Estimated by a model fitted to DFT

diamond-cubic Ge [Fd-3m], Zn on Ge's site next to a vacancy of Ge by surrogate HSE06 -> E<sub>bind</sub> (isolated defects minus complex) for E<sub>F</sub> at the CBM -0.1 eV
monoclinic HfO<sub>2</sub>, hafnium monovacancy adjacent to a hafnium monovacancy (VHf–VHf) by ML-estimated HSE06 -> E<sub>bind</sub> (isolated defects minus complex) for (V<sub>Hf</sub>–V<sub>Hf</sub>)<sup>0</sup> from V<sub>Hf</sub><sup>0</sup> + V<sub>Hf</sub><sup>0</sup> 1.13 eV
β-Si<sub>3</sub>N<sub>4</sub>, substitutional sodium on the silicon site adjacent to substitutional zinc on the silicon site (NaSi–ZnSi) by ML-HSE06 -> E<sub>bind</sub> (isolated defects minus complex) for (Na<sub>Si</sub>–Zn<sub>Si</sub>)<sup>-1</sup> from Na<sub>Si</sub><sup>0</sup> + Zn<sub>Si</sub><sup>-1</sup> 0.99 eV
2H-WSe<sub>2</sub> [P6<sub>3</sub>/mmc], substitutional barium on the tungsten site adjacent to substitutional tantalum on the tungsten site (BaW–TaW) by ML-predicted HSE06 -> E<sub>bind</sub> (isolated defects minus complex) for (Ba<sub>W</sub>–Ta<sub>W</sub>)<sup>0</sup> from Ba<sub>W</sub><sup>+1</sup> + Ta<sub>W</sub><sup>-1</sup> 0.7 eV
theta-Al<sub>2</sub>O<sub>3</sub>, substitutional nitrogen on the oxygen site adjacent to a cobalt interstitial defect (N<sub>O</sub>–Co<sub>i</sub>) by ML-predicted HSE06 -> E<sub>bind</sub> (isolated defects minus complex) for neutral pair from neutral constituents 3.99 eV
BN [F-43m], Hf on B's site next to Mn on B's site by estimated HSE06 -> E<sub>bind</sub> (isolated defects minus complex) for (Hf<sub>B</sub>–Mn<sub>B</sub>)<sup>0</sup> from Hf<sub>B</sub><sup>+1</sup> + Mn<sub>B</sub><sup>-1</sup> 1.29 eV
InGaZnO4 [P2/m], W on In's site next to interstitial Cr, an ordered alloy by ML-HSE06 -> E<sub>bind</sub> (isolated defects minus complex) for neutral pair from neutral constituents 0.65 eV
β-Ga2O3 [C2/m], Zn on Ga's site next to interstitial Na by ML-HSE06 -> E<sub>bind</sub> (isolated defects minus complex) for (Zn<sub>Ga</sub>–Na<sub>i</sub>)<sup>+1</sup> from Zn<sub>Ga</sub><sup>0</sup> + Na<sub>i</sub><sup>+1</sup> 0.28 eV
4H-SiC, substitutional nitrogen on the carbon site adjacent to a copper interstitial defect (N<sub>C</sub>–Cu<sub>i</sub>) by ML-HSE06 -> E<sub>bind</sub> (isolated defects minus complex) for (N<sub>C</sub>–Cu<sub>i</sub>)<sup>0</sup> from N<sub>C</sub><sup>+1</sup> + Cu<sub>i</sub><sup>-1</sup> 1.1 eV
zinc blende GaAs [F-43m], substitutional selenium on the arsenic site adjacent to substitutional silicon on the gallium site (SeAs–SiGa) by estimated HSE06 -> E<sub>bind</sub> (isolated defects minus complex) for neutral pair from neutral constituents -0.1 eV
zinc blende GaP, substitutional aluminum on the gallium site adjacent to substitutional nitrogen on the phosphorus site (AlGa–NP) by surrogate HSE06 -> E<sub>bind</sub> (isolated defects minus complex) for neutral pair from neutral constituents 0.25 eV
α-BeO, substitutional selenium on the oxygen site adjacent to substitutional yttrium on the beryllium site (SeO–YBe) by ML-estimated HSE06 -> E<sub>bind</sub> (isolated defects minus complex) for (Se<sub>O</sub>–Y<sub>Be</sub>)<sup>+1</sup> from Se<sub>O</sub><sup>0</sup> + Y<sub>Be</sub><sup>+1</sup> 0.46 eV
zircon-type HfSiO<sub>4</sub>, substitutional boron on the hafnium site adjacent to substitutional potassium on the hafnium site (BHf–KHf) by ML-estimated HSE06 -> E<sub>bind</sub> (isolated defects minus complex) for (B<sub>Hf</sub>–K<sub>Hf</sub>)<sup>+1</sup> from B<sub>Hf</sub><sup>0</sup> + K<sub>Hf</sub><sup>+1</sup> 1.97 eV
zinc blende CdTe [F-43m], substitutional arsenic on the tellurium site adjacent to substitutional copper on the cadmium site (AsTe–CuCd) by surrogate HSE06 -> E<sub>bind</sub> (isolated defects minus complex) for E<sub>F</sub> at midgap -0.39 eV
baddeleyite (ZrO<sub>2</sub>), substitutional tungsten on the zirconium site adjacent to a vanadium interstitial defect by ML-estimated HSE06 -> E<sub>bind</sub> (isolated defects minus complex) for neutral pair from neutral constituents 0.72 eV
diamond cubic Si [Fd-3m], interstitial Cl next to interstitial vanadium (V, which isn't a vacancy) by estimated HSE06 -> E<sub>bind</sub> (isolated defects minus complex) for E<sub>F</sub> at the CBM 1.41 eV
hafnium zirconium oxide HfZrO<sub>4</sub> [Pc], substitutional arsenic on the hafnium site adjacent to a zirconium monovacancy (AsHf–VZr), an ordered alloy by ML-estimated HSE06 -> E<sub>bind</sub> (isolated defects minus complex) for (As<sub>Hf</sub>–V<sub>Zr</sub>)<sup>-5</sup> from As<sub>Hf</sub><sup>-1</sup> + V<sub>Zr</sub><sup>-4</sup> 0.02 eV
alpha-quartz SiO<sub>2</sub> [P3<sub>2</sub>21], substitutional nitrogen on the oxygen site adjacent to substitutional zinc on the silicon site (NO–ZnSi) by ML-estimated HSE06 -> E<sub>bind</sub> (isolated defects minus complex) for (N<sub>O</sub>–Zn<sub>Si</sub>)<sup>-2</sup> from N<sub>O</sub><sup>0</sup> + Zn<sub>Si</sub><sup>-2</sup> 0.02 eV
C [Fd-3m], B on C's site next to Cl on C's site by surrogate HSE06 -> E<sub>bind</sub> (isolated defects minus complex) for neutral pair from neutral constituents 5.85 eV
bixbyite Y<sub>2</sub>O<sub>3</sub>, substitutional fluorine on the oxygen site adjacent to substitutional sulfur on the oxygen site (FO–SO) by ML-estimated HSE06 -> E<sub>bind</sub> (isolated defects minus complex) for (F<sub>O</sub>–S<sub>O</sub>)<sup>+1</sup> from F<sub>O</sub><sup>+1</sup> + S<sub>O</sub><sup>0</sup> 0.21 eV
zinc blende SiGe [F-43m], oxygen interstitial defect adjacent to a silicon interstitial (O<sub>i</sub>–Si<sub>i</sub>), an ordered alloy by estimated HSE06 -> E<sub>bind</sub> (isolated defects minus complex) for (O<sub>i</sub>–Si<sub>i</sub>)<sup>+2</sup> from O<sub>i</sub><sup>0</sup> + Si<sub>i</sub><sup>+2</sup> 0.96 eV
cubic GaSb, substitutional silicon on the antimony site adjacent to a potassium interstitial defect (Si<sub>Sb</sub>–K<sub>i</sub>) by estimated HSE06 -> E<sub>bind</sub> (isolated defects minus complex) for neutral pair from neutral constituents 1.04 eV
rutile GeO<sub>2</sub> [P4<sub>2</sub>/mnm], substitutional lithium on the germanium site adjacent to a lithium interstitial defect (Li<sub>Ge</sub>–Li<sub>i</sub>) by ML-predicted HSE06 -> E<sub>bind</sub> (isolated defects minus complex) for E<sub>F</sub> at the VBM 0.48 eV